ilmenite-type sodium manganese trichloride, Mn-on-Na antisite defect (MnNa)
functional: ML-HSE06
remark: further charges may be stable
E(+/0) - E_VBM: 4.0 eV

Cd(10-10)/monolayer ZrSe3 contact
functional: ML-r2SCAN+rVV10 with HSE06 band edges
remark: this method failed a lab check
Schottky barrier height for electrons: 0.4 eV

tetragonal ZnF2(110)/cubic SiGe(110) interface
functional: ML-r2SCAN+rVV10
remark: this method failed a lab check
separation work: 1.2 J/m2

Y3Ni7Ge4 (C2/m), (40-3)-oriented surface
functional: ML-r2SCAN
E_surf: 1.5 J/m2

LaYTiO5 (Pnma), Y-on-La antisite defect (YLa), in the growth environment that most promotes this defect
functional: ML-r2SCAN with HSE06 band edges
remark: further charges may be stable
formation energy for EF in the middle of the band gap: 0.2 eV

ZnIn2Te4 (zinc indium telluride) (I-42m), evaluated at temperature T = 300 K
functional: ML-r2SCAN+rVV10
phonon thermal conductivity of the isotopically pure crystal: 4 W/m-K

SPSe (P2_13)
functional: ML-r2SCAN
mh: 2.7 m_0

Ba2Ti6O11N2 (C2/m)
functional: ML-r2SCAN
G-modulus: 70 GPa